Provenance: each value below was estimated by a machine-learned model emulating the named method, and none was calculated or measured. Some random noise has been added.

The pair binding energy that ML-HSE06 assigns to the defect formed when a vacant O site captures an extra Zr atom between lattice sites in SrTiO3 (remark: all defects neutral) is 0.2 eV.
In the ML-HSE06 description of F on the Se sublattice and substitutional Cl on the Se site side by side in ZnSe (F-43m), the binding energy (energy released when two neutral defects form a neutral pair) is 0.47 eV.
Property: neutral complex binding energy; system: a defect pair in Sc2O3 with a single Te atom replacing O next to Ca on the Sc sublattice; ML-HSE06 value: 1.5 eV.
Question: For the P-on-O substitution and F on the O sublattice on neighbouring sites in In2O3 (Ia-3) (remark: all defects neutral), what is the binding energy in ML-HSE06? Answer: about 0.76 eV.
ML-HSE06 puts the binding energy (neutral pair relative to its separate neutral parts, positive if bound) for one Ag atom in an interstitial position and one Fe atom in an interstitial position side by side in 3C-SiC at about 1.9 eV.
According to ML-HSE06, the neutral-state binding energy for orthorhombic Si2N2O containing substitutional Zn on the N site and a vacant O site as nearest neighbours equals 3.1 eV.
ML-HSE06 predicts the pair binding energy for the first-neighbour pair formed by As substituting for O and substitutional In on the Zr site in ZrO2 (remark: all defects neutral) to be 1.1 eV.
What does ML-HSE06 give for the neutral-state binding energy of a complex of one Te atom in place of a host O atom and one Pd atom in an interstitial position at nearest-neighbour separation in rutile GeO2? about 0.60 eV.
Evaluating the pair binding energy for Zn on the Al sublattice next to B at an interstitial site in α-Al2O3 (remark: all defects neutral) with ML-HSE06 gives about 7.6 eV.
We report the ML-HSE06 defect binding energy (pair and separate parts all uncharged, positive means bound) for interstitial Pd trapped at a vacancy left by a missing C atom in 3C-SiC as 6.04 eV.
The binding energy (energy released when two neutral defects form a neutral pair) obtained with ML-HSE06 for interstitial Ag paired with Sb substituting for N at nearest-neighbour distance in GaN is 0.6 eV.
Going by ML-HSE06, the pair dissociation energy (energy needed to split the neutral pair into isolated neutral defects) for monoclinic ZrO2 with Ba on the Zr sublattice sitting right next to a single Zr vacancy should be 1.6 eV.
